Neural-network predictions for known or invented materials (not simulated directly).

[ML-r²SCAN] Ba2CaMoO6 (R-3): static k value = 30.2
[ML-r²SCAN] Co3Al5O12 (Ia-3d): static k value = 13.9
[ML-r2SCAN+rVV10] LaNpRb2Se4 (P2/m, monoclinic): static k value = 12.3
[ML-r²SCAN] Na2TiSi6O15 (P-1): static k value = 7.8
[ML-r²SCAN] Ge7Hf3O20 (Cmmm, orthorhombic): static k value = 17.3
[ML-r2SCAN+U and HSE06] BiCrO3 (Pnma, orthorhombic): static k value = 71
[ML-r2SCAN0] Sr2YAsO6 (Fm-3m): static k value = 19.7
[ML-r2SCAN+U and HSE06] C2CsFeO6 (I-4, tetragonal): static k value = 7.4
[ML-r2SCANh] Au2BaS4 (I41/a, tetragonal): static k value = 10.7
[ML-HSEsol] CdSe (P63mc, hexagonal): static k value = 9.2
[ML-r²SCAN] BeNiP4Sn2 (I-4, tetragonal): static k value = 15.4
[ML-r2SCAN+U and HSE06] Nb2O8SnSr2 (Imm2, orthorhombic): static k value = 66
[ML-r2SCAN0] Sr3Sc2Ge3O12 (Ia-3d): static k value = 10.1
[ML-r²SCAN] Er6Ge4O17 (P2/c, monoclinic): static k value = 11.0
[ML-r²SCAN] BaFe(SeO3)2 (C2/c): static k value = 9.8
[ML-r²SCAN] HfO6Ti2 (P21/c, monoclinic): static k value = 37.5
[ML-r2SCAN+U and HSE06] LaO3P (Pm-3m, cubic): static k value = 32.6
[ML-r²SCAN] SrMgSn (Pnma): static k value = 25.7
[ML-r2SCANh] ScAl19H3N21 (Cmc21): static k value = 8.4
[ML-r2SCAN+U, with HSE06's ε∞] Ni3TiO5 (P1): static k value = 15.6
[ML-r²SCAN] Ba6Ca3Ge4O21Si2 (Imm2, orthorhombic): static k value = 12.8
[ML-r2SCAN+U, with HSE06's ε∞] Ag3NaNi2O8Ti2 (R-3m, rhombohedral): static k value = 15.7
[ML-r²SCAN] Ca2O4Si (Pnnm, orthorhombic): static k value = 8.2
[ML-HSEsol] Pt4S5Zn (I-4m2, tetragonal): static k value = 11.3
[ML-r2SCAN+rVV10 and HSE06] KNaS3Ti (Cmcm, orthorhombic): static k value = 14.3
[ML-r2SCAN+U+rVV10, with HSE06's ε∞] MgMo2O4 (Fd-3m, cubic): static k value = 9.1
[ML-r²SCAN] F4Ir (Fdd2, orthorhombic): static k value = 4.88
[ML-HSEsol] Al2N4SiZn (C2, monoclinic): static k value = 8.5
[ML-r2SCAN and r2SCAN+rVV10] Lu2Se4Zn (Immm, orthorhombic): static k value = 14.2
[ML-r²SCAN] O5RhScSr2 (Cmc21, orthorhombic): static k value = 15.8
[ML-r2SCAN and r2SCAN+rVV10] Br6NaTl5 (I41md, tetragonal): static k value = 15.9
[ML-r2SCAN+rVV10 and PBEsol] RbSe2Tb (R-3m, rhombohedral): static k value = 12.0